1. La2IrZn16 in No. 160: ML-r²SCAN average volume per atom 16.3 Å^3/atom
2. SrTiF6 in No. 148: ML-HSE electronic polarizability α_e 8.4 Å³ per formula unit
3. In2Ga3AgBi6 in No. 129: ML-r2SCAN+rVV10 total DOS at the Fermi energy calculated with SOC 0.429 per eV per atom
4. Mg3Mn4Si3O12Se in P-43n: ML-r2SCAN+U shifted to the HSE06 gap refractive index at a wavelength of 589 nm 1.73
5. CoRuO4 in I41/a: ML-PBEsol+U index of refraction 3.92
6. Y2Ru2O7 in No. 227, at T = 300 K: ML-r²SCAN four-phonon percentage of the total scattering rate of heat-carrying phonons 6.8
7. MgTi5 in Cmmm: ML-r²SCAN stiffness coefficient c33 131 GPa
8. Zr2Rh3In2 in No. 166: ML-r²SCAN interband part of Im ε(ω) at a photon energy of 2 eV 17.0
9. Ta5Si in Cmmm: ML-r²SCAN optical absorption per unit volume of a small spherical particle in water between 700 and 1350 nm 3.88 μm²/μm³
10. Ba3La8AuF32 in Cm: ML-r2SCAN shifted to the HSE06 gap predicted absorption onset energy minus bandgap 0.890 eV
11. K5IO6 in C2/m: ML-r²SCAN predicted E_g (direct) 2.43 eV
12. Sc4Ni2PtAu in R-3m: ML-r²SCAN highest plasma frequency ω_p in any direction 5.21 eV
13. Zn0.1875Cd0.8125S0.9375Se0.0625/Hg0.375Cd0.625S0.875Te0.125 interface, (001) orientation, at the in-plane lattice constant of GaSb: ML-HSE06 + SOC predicted band gap E_g of Hg0.375Cd0.625S0.875Te0.125 0.94 eV
14. Ni2FeBi3(PO4)6 in No. 1: ML-r2SCAN+U stiffness coefficient c11 130 GPa
15. Na4HfSe4 in I-42m: ML-r2SCAN+rVV10 in-plane (ab) electron effective mass 0.98 mₑ
16. ScCoNiP2 in No. 119: ML-r²SCAN ρλ product along the best axis 18.1 ×10⁻¹⁶ Ω m²